Neural-network predictions for materials that may not exist (not first-principles results):

## Ag2HgSnTe2S2 (space group C2), at 300 K
ML-r2SCAN+rVV10 results
median heat-carrier MFP: 5.5 nm

## ZrCa6O8 (space group Fm-3m, No. 225), T/K = 300
ML-r²SCAN results
median heat-carrier MFP: 46 nm

## TiAl2O5 (space group Cmc21, No. 36), T/K = 300
ML-r2SCAN+U results
median heat-carrier MFP: 50 nm

## CsBaBO3 (space group P213), at 300 K
ML-r²SCAN results
median heat-carrier MFP: 13.3 nm

## RhNaGeO4 (space group P21/m, No. 11), T/K = 300
ML-r²SCAN results
median heat-carrier MFP: 31.4 nm

## MnBi2GeS6 (space group R3, No. 146), T/K = 300
ML-r2SCAN+rVV10 results
median heat-carrier MFP: 22.7 nm

## t-CPPD (Ca2P2O7·2H2O), T/K = 300
ML-r2SCAN+U results
median heat-carrier MFP: 14.5 nm

## Sr5BaTe6 (space group C2/m, No. 12), T/K = 300
ML-r2SCAN+rVV10 results
median heat-carrier MFP: 36.4 nm